1. monoclinic CsSn4Bi [C2/c, No. 15]: ML-DFT-r2SCAN interband ε2 (1.25 eV) 24
2. VNb2Cr [I4/mmm]: ML-DFT-r2SCAN interband ε2 (1.25 eV) 28